This document contains no calculations or measurements, only machine-learned estimates of what each named method would give. Some random noise has been added.

The estimated HSE06 data give the pair binding energy (neutral charge states, negative if unbound) for Se substituting for O paired with the Al_i defect at nearest-neighbour distance in rutile GeO2 as -0.2 eV.
The estimated HSE06 value of the binding energy (neutral pair relative to its separate neutral parts, positive if bound) for the first-neighbour pair formed by one Sc atom in an interstitial position and C at an interstitial site in zinc-blende GaAs is about 2.6 eV.
The estimated HSE06 functional places the pair binding energy (neutral charge states, negative if unbound) for vanadium on the In sublattice directly beside the V_In defect in zinc-blende InP at 2.01 eV.
Applied to the HfGe/Si(111) interface with the Al_i defect (remark: an idealized interface), estimated r2SCAN gives the energy of segregation (dopant at the optimal interface site minus dopant in the semiconductor) as -2.48 eV.
The estimated HSE06 functional places the binding energy for the 1NN complex of one Na atom in an interstitial position with one F atom in an interstitial position in germanium (remark: all defects neutral) at 1.28 eV.
Estimated HSE06 puts the pair stabilization energy (energy saved by combining two neutral defects into a neutral complex) for germanium containing Nb on a host lattice site and C substituting for Ge as nearest neighbours at 1.8 eV.
Next is the In(101)/N-ended tungsten carbide-type TaN(0001) junction incorporating S at a coverage of 0.57 ML (remark: not checked against measurements), where estimated r2SCAN puts the work of separation (relaxed, with the impurity staying on whichever surface gives the lower energy) at 0.73 J/m2.
We consider one vanadium atom in an interstitial position sitting between the Y5Sn3 film and the Si(001) surface (remark: an idealized interface), for which the estimated r2SCAN segregation energy per dopant atom is -2.0 eV.
As for β-Ga2O3 with Cr at an interstitial site sitting right next to the Ni_Ga substitutional defect, the defect binding energy (pair and separate parts all uncharged, positive means bound) with estimated HSE06 comes out at about 3.2 eV.
Using estimated r2SCAN, we find that the relaxed separation work (lower of the values for leaving the impurity on the film or on the substrate) for the Cu3Au(111)/rutile-type IrO2(101) interface after the addition of 9.2 O atoms per square nanometre (remark: not checked against measurements) is 1.9 J/m².
